Machine-learning estimates, not calculations

Task: estimate the surrogate hybrid DFT (HSE06) result for K on B's site next to Si on B's site in h-BN (P63/mmc) (remark: shallow levels aren't counted).
Answer: transition level ε(−/2−) measured from the VBM 4.94 eV

Q: What does ML-predicted hybrid DFT (HSE06) give for Ti migration by the interstitial mechanism in SiC (F-43m) (3C, charge 0)?
A: The migration barrier is 2.19 eV.